Task: estimate the ML-r2SCAN+rVV10 result for germanium-antimony-tellurium-sulfur glass (26 at.% Ge, 22 at.% Sb, 20 at.% Te and 32 at.% S) (remark: a learned potential made the glass).
Answer: density 4.7 g/cm³

Q: What does ML-r2SCAN+rVV10 give for amorphous Mo70Hf30 oxynitride with 49% N (remark: a learned potential made the glass)?
A: The density is 7.0 g/cm³.

Q: What does ML-r2SCAN+rVV10 give for Ba-Hf-Al-O glass (cation ratio Ba:Hf:Al = 60:23:17) (remark: a learned potential made the glass)?
A: The density is 5.9 g/cm³.

Task: estimate the ML-r2SCAN+rVV10 result for Lu-Ta-O glass (cation ratio Lu:Ta = 52:48) (remark: a learned potential made the glass).
Answer: density 8.7 g/cm³

Task: estimate the ML-r2SCAN+rVV10 result for amorphous Sn41In32W27 oxide (remark: a learned potential made the glass).
Answer: density 6.7 g/cm³

Task: estimate the ML-r2SCAN+rVV10 result for amorphous Ag38Zn36Ta26 oxide (remark: a learned potential made the glass).
Answer: density 7.5 g/cm³

Q: What does ML-r2SCAN give for amorphous Ta70W18Hf12 (remark: a learned potential made the glass)?
A: The density is 15.8 g/cm³.

Q: What does ML-r2SCAN+rVV10 give for amorphous Ta80Ge12Ti8 oxide (remark: a learned potential made the glass)?
A: The density is 6.9 g/cm³.

Q: What does ML-r2SCAN+rVV10 give for Ga-Zn-Sn-Zr-O glass (cation ratio Ga:Zn:Sn:Zr = 50:37:8:5) (remark: a learned potential made the glass)?
A: The density is 5.5 g/cm³.

Task: estimate the ML-r2SCAN+rVV10 result for amorphous Ti65Zn13Sn12Ga10 oxide (remark: a learned potential made the glass).
Answer: density 4.6 g/cm³

Task: estimate the ML-r2SCAN+rVV10 result for (Sn₀.₈₃Ge₀.₁₇)O₂ glass (remark: a learned potential made the glass).
Answer: density 6.2 g/cm³

Task: estimate the ML-r2SCAN+rVV10 result for Ga₂₄.₂Si₁₁.₁Ca₅.₇O₄₉N₁₀ glass (remark: a learned potential made the glass).
Answer: density 4.1 g/cm³

Q: What does ML-r2SCAN give for amorphous Ni67Al19La11Ta3 (remark: a learned potential made the glass)?
A: The density is 7.7 g/cm³.

Q: What does ML-r2SCAN+rVV10 give for Si₃₂.₈P₃.₂O₄₄.₁N₁₉.₈ glass (remark: a learned potential made the glass)?
A: The density is 2.5 g/cm³.

Task: estimate the ML-r2SCAN+rVV10 result for amorphous Ge54Si14As5S27 (remark: a learned potential made the glass).
Answer: density 4.0 g/cm³

Q: What does ML-r2SCAN+rVV10 give for tungsten-silicon-selenium glass (12 at.% W, 22 at.% Si and 66 at.% Se) (remark: a learned potential made the glass)?
A: The density is 4.2 g/cm³.